KNaNdNbO5 (space group P4/nmm) by ML-HSE06 hybrid DFT -> electronic contribution to the dielectric constant 3.20